* non-crystalline Fe68Ta14Hf9Si9: ML-r2SCAN (remark: a learned potential made the glass) density 10.1 g/cm³
* amorphous Te64Ti28Zn8 oxide: ML-r²SCAN+rVV10 (remark: a learned potential made the glass) density 5.1 g/cm³
* non-crystalline Co81Bi13B6: ML-r2SCAN (remark: a learned potential made the glass) density 9.4 g/cm³
* Nb2O5-Ta2O5 glass (molar ratio 95:5): ML-r²SCAN+rVV10 (remark: a learned potential made the glass) density 4.3 g/cm³
* amorphous Ge21Se41S38: ML-r²SCAN+rVV10 (remark: a learned potential made the glass) density 3.4 g/cm³
* amorphous Al65Mg20Si11O4 oxide: ML-r²SCAN+rVV10 (remark: a learned potential made the glass) density 3.0 g/cm³
* amorphous Zn77Ga18In5 oxide: ML-r²SCAN+rVV10 (remark: a learned potential made the glass) density 5.5 g/cm³
* amorphous Ag57In30Ga13 oxide: ML-r²SCAN+rVV10 (remark: a learned potential made the glass) density 7.0 g/cm³